Machine-learning estimates, not calculations

β-Ga2O3 in C2/m, complex of lithium on the gallium site and yttrium replacing a gallium atom; ML-predicted HSE06; binding energy (positive if they attract) (Li_Ga(-2) + Y_Ga(0) → Li_Ga–Y_Ga(-2)) 0.2 eV
CaF2 in Fm-3m, nearest-neighbor pair of a sodium interstitial and magnesium in place of one calcium atom; surrogate HSE06; reaction energy gain for Mg_Ca(0) + Na_i(+1) → Mg_Ca–Na_i(+1) 0.38 eV
diamond cubic Si in Fd-3m, single P atom replacing Si with one Cu atom in an interstitial position as its nearest neighbour; ML-HSE06; energy released by the reaction P_Si(+1) + Cu_i(0) → P_Si–Cu_i(+1) 0.05 eV
2H-WSe2, Mo_W-S_Se complex; ML-predicted HSE06; fixed-charge binding energy (q = 0) -0.07 eV
C in Fd-3m, S on C's site next to Te on C's site; ML-predicted HSE06; binding energy (positive if they attract) (S_C(-1) + Te_C(0) → S_C–Te_C(-1)) 3.49 eV
zinc-blende InP, As on In's site next to interstitial K; ML-estimated HSE06; Fermi-level-dependent binding energy at the valence band's top -0.53 eV
monoclinic ZrO2 in P21/c, S on O's site next to interstitial Cl; ML-estimated HSE06; binding energy (positive if they attract) (between neutral defects) 0.47 eV
HfZrO4 in Pc, As on Zr's site next to interstitial O, an ordered alloy; ML-estimated HSE06; complex binding energy, As_Zr(-1) + O_i(-2) → As_Zr–O_i(-3) 0.43 eV
θ-Al2O3, nearest-neighbor pair of Na on the Al site and a Ga_Al substitution; ML-predicted HSE06; pair binding energy (Ga_Al(0) + Na_Al(-2) → Ga_Al–Na_Al(-2)) -0.03 eV
bulk hexagonal BN, Ca substituting for B in the first coordination shell of a single Mg atom replacing B; ML-predicted HSE06; fixed-charge binding energy (q = +1) 2.01 eV
anatase TiO2, Al on Ti's site next to In on Ti's site; surrogate HSE06; binding energy (positive if they attract) (Al_Ti(-1) + In_Ti(-1) → Al_Ti–In_Ti(-2)) -0.03 eV
Cu2O in Pn-3m, C in place of one O atom paired with Cl in place of one O atom; surrogate HSE06; binding energy in the neutral charge state 1.16 eV